Estimates for ideal, clean interfaces

estimated r²SCAN+rVV10 run on HoAs(100) with a SrNb₄O₆(001) overlayer finished: work of separation = 1.64 J/m²
estimated r²SCAN+rVV10 run on tetragonal HfO₂(100) with a NbRu(101) overlayer (remark: this method failed a lab check: work of separation) finished: work of separation = 2.29 J/m²
estimated r²SCAN+rVV10 run on Fm-3m ScS(100) on Fd-3m MgSc2S4(110) (remark: this method failed a lab check: work of separation) finished: work of separation = 0.59 J/m²
estimated r²SCAN+rVV10 run on Fm-3m Co2MnSn(110) on I4/mcm Mo5Ge3(110) finished: work of separation = 3.68 J/m²
estimated r²SCAN+rVV10 run on AlAs(110) with a NaBr(110) overlayer finished: work of separation = 0.72 J/m²
estimated r²SCAN+rVV10 run on LaN(100) with a TiAl₃(101) overlayer (remark: this method failed a lab check: work of separation) finished: work of separation = 1.98 J/m²
estimated r²SCAN+rVV10 run on MoP(10-10) with a PdHg(110) overlayer finished: work of separation = 2 J/m²
estimated r²SCAN+rVV10 run on Si(111) with a BaS₃(101) overlayer finished: work of separation = 1.53 J/m²